Machine-learning estimates, not calculations

With ML-estimated r²SCAN+rVV10, we obtain for cubic NaCl(100) with a D03 Fe3Al(100) overlayer (remark: this method failed a lab check: work of separation) a work of separation of 0.5 J/m^2. With ML-estimated r²SCAN+rVV10, we obtain for Al(111)/Ta3N5(110) (remark: this method failed its lab check) a work of separation of 1.3 J/m^2.